ML estimates

ML-DFT-r2SCAN predicts that La7Pd2Cu (#127) has a plasma frequency of 2.18 eV.
ML-r²SCAN+rVV10 with HSE06 band edges gives P-3m1 CaMg2N2(0001) on P212121 KAs(001) a valence offset (film less substrate) of -0.56 eV.
ML-HSE06+SOC predicts that the Ge0.03125Si0.96875–Ge0.65625Si0.34375 heterointerface, coherently strained to (001)-oriented Si0.6875Ge0.3125 (remark: this method failed a lab check) has an electron barrier from the first layer into the second of 0.41 eV.
ML-r²SCAN+rVV10 gives Li3CrAsO13 (P21/c) a predicted band gap of 1.66 eV.
ML-r²SCAN with HSE06 band edges predicts that a F-for-O substitution (F_O) in α-dibismuth trimolybdenum dodecaoxide (remark: further charges may be stable) has a transition level above valence band (+1/0) of 2.90 eV.
ML-DFT-r2SCAN gives V6Mn5Ni (103) (#71) a surface energy of 2.36 J/m2.
ML-r²SCAN with hybrid band edges gives amorphous Mg0.6Ho0.4O1.2 on SiGe3 (remark: a learned potential made the glass; this method failed a lab check; 4f levels left out) an electron barrier of 2.20 eV.
ML-r²SCAN+rVV10 gives Sb2O3F3 (#38) a shear modulus of 44.4 GPa.
ML-DFT-r2SCAN gives Sc2Ti5V2Sn3B3 (#65) a plasma frequency of 1.87 eV.
ML-r²SCAN+rVV10 predicts that Al (001) on TiN (001) (remark: this method failed a lab check) has a work of separation of 1.39 J/m².
ML-HSE06+SOC gives the ZnSe0.5625S0.4375–Ge heterointerface, coherently strained to (001)-oriented GaAs (remark: this method failed a lab check) a hole barrier from the first layer into the second of -1.65 eV.
ML-DFT-r2SCAN gives a-Ge47Hf28Sn14Se11 (remark: a learned potential made the glass) a static dielectric constant of 23.0.
ML-DFT-r2SCAN predicts that Ca4PtGe3 (Pmm2) has a plasma frequency of 2.98 eV.
ML-r²SCAN+rVV10 gives amorphous Ge37Si14S49 (remark: a learned potential made the glass) a formation energy of -0.29 eV/atom.
ML-r²SCAN+rVV10 with HSE06 band edges gives P4/mmm CuAu(110) on R-3m Sb2Te2Se(0001) (remark: this method failed a lab check) an electron barrier of -0.26 eV.
ML-DFT-r2SCAN predicts that HfSn3O8 (#51) has a shear modulus of 99 GPa.
ML-DFT-r2SCAN gives Li3V2Pt3Pb4O18 (#38) a predicted band gap of 0.00 eV.
ML-DFT-r2SCAN gives Ti4Mo2CoSn (10-14) (#166) a surface energy of 2.19 J/m2.
ML-r²SCAN+rVV10 gives CaPtGa (#129) a shear modulus of 21.4 GPa.
ML-DFT-r2SCAN predicts that the Cu(Ge) alloy at 450 K has a free energy of segregation to grain boundaries of -0.40 eV.
ML-r²SCAN+rVV10 with HSE06 band edges predicts that monolayer ZrNCl on Pd(111) (remark: this method failed a lab check) has an electron barrier of 0.27 eV.
ML-DFT-r2SCAN predicts that a single phosphorus impurity atom in cobalt (#194) has a heat of solution from its element of -0.67 eV.
ML-DFT-r2SCAN predicts that the Sb3Hf/a-ZrO2 interface (remark: a learned potential made the glass; this method failed a lab check) has an effective work function of 4.16 eV.
ML-r²SCAN+rVV10 with HSE06 band edges gives BaF2 (111) (Fm-3m) on BaTiO3 (110) (P4mm) a valence offset (film less substrate) of -2.91 eV.